- orthorhombic zirconium cobalt germanide (ZrCoGe3) (Cmmm): ML-DFT-r2SCAN estimated band gap 0.00 eV
- TiSe2–WSi2N4 monolayer interface: ML-r2SCAN+rVV10 with HSE06 band edges (remark: this method failed a lab check) barrier height ΦBn 2.32 eV